Estimated by a model fitted to DFT

estimated r²SCAN+rVV10 predicts that PrH2(110) on SiO2(110) [I-42d] (remark: this method failed a lab check: work of separation) has a work of separation of 1.95 J/m².
estimated r²SCAN+rVV10 gives Pnnm OsP2(101) on Pnma LaYO3(001) a work of separation of 1.73 J/m².